SrZnSi$_{2}$O$_{6}$ (C2/c, monoclinic), Al substitutional on Zn, at the chemical potential limit most favorable to the defect by ML-r2SCAN with HSE06 band edges (remark: further charges may be stable) -> formation energy with the Fermi level at midgap -0.2 eV
Tc8O15 (Pmna) by ML-r2SCAN+U -> predicted band gap 0.4 eV
TiAl$_{3}$(001) (I4/mmm)/Cu$_{2}$HgGeS$_{4}$(001) (I$\bar{4}$2m) stack by ML-r2SCAN+rVV10 with HSE06 band edges (remark: this method failed a lab check) -> n-type barrier height 0.4 eV
LiTl$_{2}$CrF$_{6}$ (Fm$\bar{3}$m, cubic) by ML-r2SCAN+U -> shear elastic modulus 25 GPa
Co$_{2}$Ga (100) (Pnma, orthorhombic) by ML-r2SCAN -> surface energy 1.7 J/m^2
CsNaGe$_{2}$ (P2$_{1}$/c, monoclinic) by ML-r2SCAN -> hole eff. mass 1.6 m₀
Cu$_{2}$Mn(SiO$_{4}$)$_{2}$·2H$_{2}$O (P2$_{1}$/c, monoclinic) by ML-r2SCAN+U -> conduction-band effective mass 16 m₀
Al$_{16.3}$Si$_{10.8}$Ta$_{7.7}$O$_{65.2}$ glass by ML-HSE06 (remark: a learned potential made the glass) -> predicted gap with tail states 5.0 eV
Mn$_{2}$GeZn$_{3}$ (Fmmm, orthorhombic) by ML-r2SCAN -> ω$_{p}$ 3.4 eV
Fe$_{2}$Th$_{2}$O$_{7}$ (P$\bar{1}$, triclinic) by ML-r2SCAN+U -> shear elastic modulus 64 GPa
YCuAl (Pnma), neutral Y vacancy, Y-rich by ML-r2SCAN -> E$_{form}$ 3.1 eV
Sr$_{4}$Ni$_{6}$Ge$_{2}$RuRh$_{3}$ (P1, triclinic) by ML-r2SCAN -> predicted band gap 0.0 eV
Si$_{18.8}$W$_{8.2}$Al$_{4.4}$O$_{68.7}$ glass by ML-r2SCAN with HSE06's shift (remark: a learned potential made the glass; this method failed a lab check) -> predicted Tauc optical gap 4.5 eV
Y$_{4}$CTe$_{2}$ (C2/m, monoclinic) by ML-PBEsol -> ρ(300 K) 83 μΩ·cm
NaZn2InSe4 (I-42m) by ML-r2SCAN+rVV10 -> directionally averaged lattice thermal conductivity κ$_{l}$ at room temperature for a monoisotopic composition (Peierls–Boltzmann equation, r2SCAN) 3.0 W/(m·K)
amorphous Si11Se77S12 by ML-r2SCAN+rVV10 (remark: a learned potential made the glass) -> formation energy E$_{f}$ -0.1 eV per atom
Hg$_{2}$SnSiAs$_{4}$ (112) (I$\bar{4}$, tetragonal) by ML-r2SCAN+rVV10 -> surface energy 0.7 J/m^2
LaSc$_{3}$(BO$_{3}$)$_{4}$ (10$\bar{2}$) (C2/c, monoclinic), from the bulk band edges by ML-r2SCAN -> VBM depth below vacuum 6.9 eV
Cu2MgV2O8 (C2/m) by ML-r2SCAN+U -> shear elastic modulus 46 GPa
BaMoCoNi$_{2}$ (I$\bar{4}$m2, tetragonal) by ML-r2SCAN -> bulk modulus 77 GPa
In0.3125Ga0.6875As/In0.1875Al0.8125As0.6875Sb0.3125 on GaSb(001) by ML-HSE06 + spin-orbit coupling (remark: this method failed a lab check) -> band offset CBM(In$_{0.1875}$Al$_{0.8125}$As$_{0.6875}$Sb$_{0.3125}$) − CBM(In$_{0.3125}$Ga$_{0.6875}$As) 1.0 eV
AsO5Cl (P1) by ML-r2SCAN+rVV10 -> hole eff. mass 6 m₀
Ag(BF$_{4}$)$_{2}$ (C2/m, monoclinic) by ML-r2SCAN+rVV10 (remark: without LO-TO splitting) -> highest Γ-point phonon frequency 1209 cm-1
KBi$_{5}$S$_{8}$ (Cm, monoclinic), K and S on each other's sites, charge: 0 by ML-r2SCAN -> site-exchange energy for two neighboring atoms 2.5 eV